crystal; symmetry; system; theory; remark; result
Ag(111)/single-layer Bi2Se3; -; -; ML-r2SCAN+rVV10; -; rigid work of separation 0.78 J m⁻²
Pnma SrNbO3(010)/Pnma Ni3B(010); -; -; ML-r2SCAN+rVV10; this method failed a lab check; work of separation 3.22 J m⁻²
La3MgTi8N3; R-3m; -; ML-r²SCAN; -; electron-phonon resistivity at 300 K 97 micro-ohm cm
interface between YAu and Si(001); -; -; ML-r2SCAN with HSE06 band edges; this method failed a lab check; E_c − E_F at the interface 0.11 eV
Co5Pt; P4/mmm; neutral Co vacancy, Co-rich; ML-r²SCAN; -; energy of formation 1.40 eV
Si2TbTh2; P4/mbm; -; ML-r²SCAN; without LO-TO splitting; maximum zone-center phonon frequency (no LO-TO splitting) 302 cm^-1
ZnSe/MgS0.9375Se0.0625 on Ge(110); -; -; ML-HSE06 + spin-orbit coupling; this method failed a lab check; CBO (MgS0.9375Se0.0625 relative to ZnSe) 0.61 eV
AgCoF3; Fmm2; -; ML-r2SCAN+U; -; G 18.2 GPa
BKNa2O3; Pmmn; thulium substitutional on potassium; ML-HSE; "further charges may be stable; 4f levels left out"; (+1/0) donor level above the valence band 4.45 eV
La4MnCr; C2/c; -; ML-r²SCAN; -; predicted E_gap 0.00 eV
Ba8MgO16Sn7; Cm; (011) face, from the bulk band edges; ML-HSE; -; valence band maximum below the vacuum level 3.64 eV
MgO3Ti; R-3; -; ML-r²SCAN; -; ε_s 17.8
amorphous Hf26.3Si5.4Al2O66.3; -; -; ML-r2SCAN+rVV10; a learned potential made the glass; density ρ 8.02 g cm⁻³
I9Re2Sb; P21/m; -; ML-HSE; -; predicted E_gap 1.57 eV
P212121 Ag2SiO3(010)/P63mc ZnO(11-20) interface; -; -; ML-r2SCAN+rVV10 with HSE06 band edges; -; VBO (Ag2SiO3 relative to ZnO) 0.51 eV
SnO2(110) (rutile structure)–TiN(001) interface; -; -; ML-r2SCAN+rVV10; this method failed a lab check; work of separation 1.74 J m⁻²
Cl6HfK2; R-3; -; ML-r2SCAN+rVV10; without LO-TO splitting; maximum zone-center phonon frequency (no LO-TO splitting) 319 cm^-1
BaF6Pb2; Pnma; -; ML-r2SCAN+U; -; hole eff. mass 5.4 m_e
amorphous Ti75Hf25 oxide; -; -; ML-r2SCAN with HSE06's shift; "a learned potential made the glass; this method failed a lab check"; predicted E_g (Tauc) 4.08 eV
CsTl4SiAtF8; Pnnm; -; ML-r²SCAN; -; ε_∞ 3.45
interface between Zr2Rh and 3C-SiC(110); -; -; ML-r²SCAN; -; interface energy E_int 1.23 J m⁻²
Cr2MnMoO21V6; P-3m1; -; ML-r2SCAN+U; -; incompressibility 96 GPa
InMnPt2; I4/mmm; (213) face; ML-r²SCAN; -; surface formation energy 1.47 J m⁻²
amorphous Si83Ta10Al7 oxynitride with 33% N; -; -; an ML model of a learned potential; -; density ρ 3.21 g cm⁻³